# A fitted model's guesses for possibly hypothetical materials (not first-principles results)

ML-r2SCAN, averaged at 300 K, over all directions gives Li3Hg2Be2In3S10 (I-42d) a mean hole mass of 1.3 mₑ. ML-r2SCAN+rVV10 with HSE06 band edges gives an AuIn2(111) contact to 1L Bi2Te3 (remark: this method failed a lab check) an electron barrier of -0.7 eV. ML-r2SCAN with HSE06's shift gives amorphous 69.5ZnO–15.9Al2O3–6.1Ga2O3–8.5SiO2 (mol%) (remark: a learned potential made the glass; this method failed a lab check) a predicted Tauc gap of 3.2 eV. ML-r2SCAN+rVV10 with HSE06 band edges gives interstitial In in In2GaSb3 (Pba2) (in the growth that favours it most) (remark: further charges may be stable) a formation energy with Fermi level in mid gap of 1.6 eV. ML-r2SCAN with HSE06 band edges gives a native S interstitial (S_i) in Ge2SN2 (Cmc2_1) (under the most favorable growth conditions for the defect) (remark: further charges may be stable) a formation energy with Fermi level in mid gap of 2.4 eV. ML-r2SCAN+D4 predicts that Al4LiRbSb2Te4 (C2) has a formation energy of -0.6 eV per atom. ML-r2SCAN meta-GGA predicts that La5Y3Sc2Au4 (I4/mmm) has a formation energy of -0.5 eV per atom. ML-r2SCAN+rVV10 predicts that Cu2C3N3H5I2 (P-1) has a shear modulus of 7 GPa. ML-r2SCAN with HSE06 band edges gives YPb3 on Si(110), with segregated S (remark: this method failed a lab check) an electron barrier of 0.5 eV. ML-r2SCAN with HSE06 band edges predicts that a substitutional Nb impurity at the Zr site (NbZr) in ZrHf3O8 (P-1) (remark: further charges may be stable) has a transition level above valence band (0/-1) of 4.3 eV. ML-r2SCAN meta-GGA gives Al4Mg3C4Se (R-3m) an electronic permittivity by r2SCAN of 7.2. ML-r2SCAN meta-GGA gives LaAuTe2 (P21/m) a formation energy of -1.2 eV per atom.